Estimates from a network trained on simulations for known or invented materials (not calculations).

Crystal & Space group & Functional & Remark & Result \\
\hline
Tl(0001)/AlF$_3$(10$\bar{1}$0) interface & - & ML-r²SCAN+rVV10 & this method failed a lab check & work of separation 0.2 J/m² \\
tetragonal MnSn$_4$Zn (102) surface & I4/mcm, No. 140 & ML-r2SCAN & - & surface energy 0.6 J/m2 \\